## amorphous SiO2/HfO2 with a mixed-oxide dipole layer (50% Ca, 50% Ga)
ML-DFT (r2SCAN) results
remark: a learned potential made the glass; this method failed a lab check; the HfO2 is largely crystalline
V_th shift: -0.456 V

## amorphous SiO2/HfO2 interface with 10.9×10¹⁴ cations per cm² (50% Be, 50% W) added as an oxide layer
ML-DFT (r2SCAN) results
remark: a learned potential made the glass; this method failed a lab check; the HfO2 is largely crystalline
V_th shift: 0.010 V

## amorphous SiO2/HfO2 with a mixed-oxide dipole layer (75% La, 25% Mo)
ML-DFT (r2SCAN) results
remark: a learned potential made the glass; this method failed a lab check; the HfO2 is largely crystalline
V_th shift: -0.517 V

## amorphous SiO2/HfO2 with a mixed-oxide dipole layer (50% Nb, 50% Ti)
ML-DFT (r2SCAN) results
remark: a learned potential made the glass; this method failed a lab check; the HfO2 is largely crystalline
V_th shift: -0.164 V

## amorphous SiO2/HfO2 with a mixed-oxide dipole layer (75% Na, 25% Sm)
ML-DFT (r2SCAN) results
remark: a learned potential made the glass; this method failed a lab check; the HfO2 is largely crystalline
V_th shift: -1.364 V

## amorphous SiO2/HfO2 with a mixed-oxide dipole layer (75% Te, 25% Ta)
ML-DFT (r2SCAN) results
remark: a learned potential made the glass; this method failed a lab check; the HfO2 is largely crystalline
V_th shift: -0.823 V

## amorphous SiO2/HfO2 with a mixed-oxide dipole layer (75% Y, 25% V)
ML-DFT (r2SCAN) results
remark: a learned potential made the glass; this method failed a lab check; the HfO2 is largely crystalline
V_th shift: -0.314 V

## amorphous SiO2/HfO2 with a mixed-oxide dipole layer (75% Rb, 25% Th)
ML-DFT (r2SCAN) results
remark: a learned potential made the glass; this method failed a lab check; the HfO2 is largely crystalline
V_th shift: -1.659 V